Approximate values from a learned model for possibly hypothetical materials.

ML-r²SCAN with hybrid band edges run on 1L-MoS2 with an a-La0.6Nb0.4O1.9 overlayer (remark: a learned potential made the glass; this method failed a lab check) finished: conduction-edge offset (barrier for electrons) = 2.76 eV
ML-r²SCAN with hybrid band edges run on amorphous Ta0.9Ga0.1O1.75N0.44 on 4H-SiC (remark: a learned potential made the glass; this method failed a lab check) finished: conduction-edge offset (barrier for electrons) = -0.05 eV
ML-r²SCAN with hybrid band edges run on 4H-SiC with an a-Hf0.7B0.3O1.85 overlayer (remark: a learned potential made the glass; this method failed a lab check) finished: conduction-edge offset (barrier for electrons) = 1.25 eV
ML-r²SCAN with hybrid band edges run on 1L-MoS2 with an a-Ta0.6Si0.4O2.3 overlayer (remark: a learned potential made the glass; this method failed a lab check) finished: conduction-edge offset (barrier for electrons) = 1.33 eV
ML-r²SCAN with hybrid band edges run on GaSb with an a-Tm0.8Zr0.2O1.37N0.15 overlayer (remark: a learned potential made the glass; this method failed a lab check; 4f levels left out) finished: conduction-edge offset (barrier for electrons) = 2.11 eV
ML-r²SCAN with hybrid band edges run on GaN with an a-Si0.9Ta0.1O1.76N0.2 overlayer (remark: a learned potential made the glass; this method failed a lab check) finished: conduction-edge offset (barrier for electrons) = 3.14 eV
ML-r²SCAN with hybrid band edges run on 1L-MoS2 with an a-Al0.8La0.2O1.5 overlayer (remark: a learned potential made the glass; this method failed a lab check) finished: conduction-edge offset (barrier for electrons) = 2.84 eV
ML-r²SCAN with hybrid band edges run on 1L-MoS2 with an a-HfSiS4 overlayer (remark: a learned potential made the glass; this method failed a lab check) finished: conduction-edge offset (barrier for electrons) = 1.41 eV
ML-r²SCAN with hybrid band edges run on InGaAs2 with an a-Ba0.6Sc0.4O1.2 overlayer (remark: a learned potential made the glass; this method failed a lab check) finished: conduction-edge offset (barrier for electrons) = 2.33 eV
ML-r²SCAN with hybrid band edges run on amorphous Y0.8Sr0.2O1.2N0.13 on SiGe (remark: a learned potential made the glass; this method failed a lab check) finished: conduction-edge offset (barrier for electrons) = 1.58 eV
ML-r²SCAN with hybrid band edges run on GaN with an a-Sr0.6B0.4O0.73N0.31 overlayer (remark: a learned potential made the glass; this method failed a lab check) finished: conduction-edge offset (barrier for electrons) = 1.46 eV
ML-r²SCAN with hybrid band edges run on Si with an a-Pr2O3 overlayer (remark: a learned potential made the glass; this method failed a lab check; 4f levels left out) finished: conduction-edge offset (barrier for electrons) = 1.59 eV
ML-r²SCAN with hybrid band edges run on SiGe3 with an a-Be0.5Hf0.5O0.91N0.39 overlayer (remark: a learned potential made the glass; this method failed a lab check) finished: conduction-edge offset (barrier for electrons) = 2.09 eV
ML-r²SCAN with hybrid band edges run on amorphous ZrO2 on InP (remark: a learned potential made the glass; this method failed a lab check) finished: conduction-edge offset (barrier for electrons) = 2.06 eV
ML-r²SCAN with hybrid band edges run on amorphous Ta0.9Nb0.1O2.5 on InSb (remark: a learned potential made the glass; this method failed a lab check) finished: conduction-edge offset (barrier for electrons) = 2.21 eV
ML-r²SCAN with hybrid band edges run on GaN with an a-In0.7Tm0.3O0.91N0.39 overlayer (remark: a learned potential made the glass; this method failed a lab check; 4f levels left out) finished: conduction-edge offset (barrier for electrons) = -1.18 eV
ML-r²SCAN with hybrid band edges run on amorphous Ca0.7Hf0.3O1.3 on Si (remark: a learned potential made the glass; this method failed a lab check) finished: conduction-edge offset (barrier for electrons) = 1.40 eV
ML-r²SCAN with hybrid band edges run on 1L-WSe2 with an a-Al0.9In0.1O1.29N0.14 overlayer (remark: a learned potential made the glass; this method failed a lab check) finished: conduction-edge offset (barrier for electrons) = 0.54 eV
ML-r²SCAN with hybrid band edges run on 4H-SiC with an a-SmO0.33N0.78 overlayer (remark: a learned potential made the glass; this method failed a lab check; 4f levels left out) finished: conduction-edge offset (barrier for electrons) = -0.84 eV
ML-r²SCAN with hybrid band edges run on 1L-WS2 with an a-Nd2O3 overlayer (remark: a learned potential made the glass; this method failed a lab check; 4f levels left out) finished: conduction-edge offset (barrier for electrons) = 3.10 eV
ML-r²SCAN with hybrid band edges run on 4H-SiC with an a-Ga0.9Ca0.1O1.45 overlayer (remark: a learned potential made the glass; this method failed a lab check) finished: conduction-edge offset (barrier for electrons) = -0.92 eV
ML-r²SCAN with hybrid band edges run on 4H-SiC with an a-Ga0.6Y0.4O0.91N0.39 overlayer (remark: a learned potential made the glass; this method failed a lab check) finished: conduction-edge offset (barrier for electrons) = -0.60 eV
ML-r²SCAN with hybrid band edges run on amorphous Ti0.6Al0.4O1.1N0.47 on SiGe (remark: a learned potential made the glass; this method failed a lab check) finished: conduction-edge offset (barrier for electrons) = 0.47 eV
ML-r²SCAN with hybrid band edges run on GaN with an a-La2Si2O7 overlayer (remark: a learned potential made the glass; this method failed a lab check) finished: conduction-edge offset (barrier for electrons) = 2.79 eV
ML-r²SCAN with hybrid band edges run on amorphous Nb0.9Hf0.1O2.1N0.23 on SiGe3 (remark: a learned potential made the glass; this method failed a lab check) finished: conduction-edge offset (barrier for electrons) = 0.59 eV
ML-r²SCAN with hybrid band edges run on amorphous BeSiO3 on monolayer MoS2 (remark: a learned potential made the glass; this method failed a lab check) finished: conduction-edge offset (barrier for electrons) = 3.19 eV
ML-r²SCAN with hybrid band edges run on 1L-MoS2 with an a-Sn0.6Nb0.4O2.2 overlayer (remark: a learned potential made the glass; this method failed a lab check) finished: conduction-edge offset (barrier for electrons) = -0.22 eV
ML-r²SCAN with hybrid band edges run on amorphous Nb0.9Be0.1O1.43N0.61 on GaN (remark: a learned potential made the glass; this method failed a lab check) finished: conduction-edge offset (barrier for electrons) = 0.20 eV
ML-r²SCAN with hybrid band edges run on 4H-SiC with an a-Tm0.7Sc0.3O1.29N0.14 overlayer (remark: a learned potential made the glass; this method failed a lab check; 4f levels left out) finished: conduction-edge offset (barrier for electrons) = 0.20 eV
ML-r²SCAN with hybrid band edges run on 1L-WSe2 with an a-Sc0.6Ta0.4O1.9 overlayer (remark: a learned potential made the glass; this method failed a lab check) finished: conduction-edge offset (barrier for electrons) = 1.13 eV
ML-r²SCAN with hybrid band edges run on 4H-SiC with an a-Al0.8Ti0.2O1.6 overlayer (remark: a learned potential made the glass; this method failed a lab check) finished: conduction-edge offset (barrier for electrons) = 0.50 eV
ML-r²SCAN with hybrid band edges run on InAs with an a-GeMgO3 overlayer (remark: a learned potential made the glass; this method failed a lab check) finished: conduction-edge offset (barrier for electrons) = 2.46 eV